Estimated by a model fitted to DFT

crystal & theory & remark & ideal work of separation [J/m2] \\
\hline
face-centered cubic Al(100) grown on orthorhombic ZrGe$_{2}$(010) & ML-estimated r2SCAN+rVV10 & - & 2.54 \\
face-centered cubic Au(100) grown on orthorhombic CsS(011) & ML-estimated r2SCAN+rVV10 & this method failed a lab check: work of separation & 0.46 \\
cubic CoSi$_{2}$(111) grown on orthorhombic Ca$_{2}$Si(001) & ML-estimated r2SCAN+rVV10 & this method failed a lab check: work of separation & 1.82 \\
P-4m2 CdZnTe2(001) [zincblende (100)] on I-42d CuPN2(101) & ML-estimated r2SCAN+rVV10 & - & 1.29 \\
Fm-3m InTe(111) on Pm-3m FeNi3(111) & ML-estimated r2SCAN+rVV10 & - & 2 \\
I41md TaAs(001) on R-3m BaTiF6(10-10) & ML-estimated r2SCAN+rVV10 & this method failed a lab check: work of separation & 0.77 \\
cubic ZrRu(100) grown on orthorhombic Te$_{2}$SO$_{7}$(110) & ML-estimated r2SCAN+rVV10 & this method failed a lab check: work of separation & 3.25 \\
monoclinic MoO$_{2}$(10$\bar{1}$) grown on tetragonal NbPd$_{3}$(112) & ML-estimated r2SCAN+rVV10 & - & 2.42 \\
hexagonal Be(0001) grown on hexagonal CdS(0001)B & ML-estimated r2SCAN+rVV10 & this method failed a lab check: work of separation & 1.19 \\
monoclinic Pd$_{5}$B$_{2}$(100) grown on hexagonal MoS$_{2}$(0001) & ML-estimated r2SCAN+rVV10 & this method failed a lab check: work of separation & 1.28 \\
cubic ZrRh$_{3}$(111) grown on rhombohedral AgScO$_{2}$(0001) & ML-estimated r2SCAN+rVV10 & this method failed a lab check: work of separation & 2 \\
tetragonal Mo$_{2}$N(001) grown on chalcopyrite MgGeAs$_{2}$(001) & ML-estimated r2SCAN+rVV10 & this method failed a lab check: work of separation & 2.37 \\
P-3m1 Ta2C(0001) on Fd-3m ZrW2(110) & ML-estimated r2SCAN+rVV10 & - & 4.95 \\
Al-terminated Ta$_{2}$AlC(0001)–Au(001) interface & ML-estimated r2SCAN+rVV10 & this method has passed no lab check, and failed one on pairs that react & 3.46 \\
R-3c Ti2O3(0001) on I4/mmm HfH2(101) & ML-estimated r2SCAN+rVV10 & - & 1.63 \\
orthorhombic SrSn(010) grown on CsCl-type VTc(110) & ML-estimated r2SCAN+rVV10 & - & 1.75 \\
CuAu(101) on CoO-ended PtCoO2(01−11) (delafossite structure) & ML-estimated r2SCAN+rVV10 & this method has passed no lab check, and failed one on pairs that react & 1.99 \\
RuO$_{2}$(101)–Ta(110) interface & ML-estimated r2SCAN+rVV10 & this method has passed no lab check, and failed one on pairs that react & 5.16 \\
Li-terminated LiAlO$_{2}$(101)–Ga(010) interface & ML-estimated r2SCAN+rVV10 & this method failed a lab check: a work of adhesion's change between two substrates & 0.64 \\
orthorhombic TiSi(210) grown on cubic LaTe(100) & ML-estimated r2SCAN+rVV10 & - & 1.38 \\
B1 LiH(100) grown on orthorhombic perovskite YScO$_{3}$(100) & ML-estimated r2SCAN+rVV10 & - & 0.93 \\
Pm-3m YZn(110) on Fd-3m Ca2Ta2O7(110) & ML-estimated r2SCAN+rVV10 & this method failed a lab check: work of separation & 1.4 \\
Pm-3m ScAl3(111) on P-3m1 TiTe2(0001) & ML-estimated r2SCAN+rVV10 & - & 0.86 \\
tetragonal ZnF$_{2}$(101) grown on hexagonal InN(10$\bar{1}$0) & ML-estimated r2SCAN+rVV10 & - & 1.13 \\
cubic Ir(111) grown on monoclinic LaNbO$_{4}$(010) & ML-estimated r2SCAN+rVV10 & this method failed a lab check: work of separation & 1.13 \\
Pnma ZrPtGe(101) on Pm-3m BaSnO3(100) & ML-estimated r2SCAN+rVV10 & this method failed a lab check: work of separation & 2.4 \\
hexagonal NbSi$_{2}$(10$\bar{1}$0) grown on cubic ZrC(100) & ML-estimated r2SCAN+rVV10 & - & 2.6 \\
body-centered cubic W(111) grown on cubic ZrIr$_{3}$(110) & ML-estimated r2SCAN+rVV10 & - & 6.51 \\
trigonal ZrTe$_{2}$(0001) grown on hexagonal Nb$_{3}$S$_{4}$(10$\bar{1}$0) & ML-estimated r2SCAN+rVV10 & - & 1.06 \\
tetragonal La$_{2}$O$_{2}$Te(101) grown on tetragonal ScVO$_{4}$(100) & ML-estimated r2SCAN+rVV10 & - & 0.69 \\
bct In(001) grown on cubic Ar(100) & ML-estimated r2SCAN+rVV10 & this method failed a lab check: work of separation & 0.13 \\
trigonal MgO$_{2}$H$_{2}$(0001) grown on trigonal CaZn$_{2}$P$_{2}$(0001) & ML-estimated r2SCAN+rVV10 & - & 0.38 \\